Estimates, from a fitted model

Columns: ML-estimated mean atomic volume [Å³]; ML-estimated formation enthalpy [eV/atom]; ML-estimated highest phonon frequency [cm⁻¹]; ML-estimated bulk modulus K [GPa]
Sr2TmErS5 (Cmc2_1) 24.4, -2.38, 345, 61
NiSb3 23.1, -0.17, 230, 90
Sr6Re2N6O 18.27, -1.18, 871, 79
Na4HoNb3O11 13.21, -2.84, 846, 90
K7Zn3SbS6O27 14.84, -1.93, 1234, 37
GeRb4Sb6 39.6, -0.38, 234, 16
Sr5Mn2Sb5F 30.0, -1.23, 242, 39
K2IrBr3Cl3 28.2, -1.25, 316, 16
Rb5Mo6CuSe27 (P31c) 28.5, -0.57, 366, 16
MnPH7Si3BO5 11.80, -1.28, 2614, 35
KC3O5N4Li 12.34, -0.63, 1976, 23
K2HW2NO7 15.40, -1.89, 1817, 30
Dy2RbAgSe4 27.0, -1.66, 188, 48
Ca14Bi11Sb (I41/acd) 31.7, -0.93, 197, 40
Ca2H3C2SN3O5 11.29, -1.29, 3279, 41
LaCu3(ONa)6Cl3 15.46, -1.86, 638, 51
TiMn2Sn 15.67, -0.30, 260, 100
ordered Sr0.5Ca0.5V2O4 11.27, -2.83, 733, 150
S0.2Se0.8 26.7, 0.00, 351, 14
RbSrTl3F6 21.3, -2.55, 352, 26
RbLiWO4 17.92, -2.38, 965, 23
K3O 41.6, -0.91, 245, 11
cadmium orthovanadate 12.93, -1.99, 878, 100
Li3Ga3Sb4O12 14.33, -1.92, 778, 49